Formula, Space group, Case, Functional, Remark, Result
HfAl₂BaO₆, "C2, No. 5", -, ML-HSE06 hybrid DFT, -, estimated energy band gap 5.93 eV
BeCaAsF, "P4/nmm, No. 129", "(001) surface plane, from the bulk band edges", ML-HSE06 hybrid DFT, -, ionisation energy 3.58 eV
Au(100)/SrV₂O₆(001), -, -, ML-r2SCAN+rVV10, this method failed a lab check, work of separation (WoS) 0.57 J m-2
Hf3Ta7Ag14Sb7O49, P-1, -, ML-r2SCAN+rVV10, -, estimated energy band gap 1.51 eV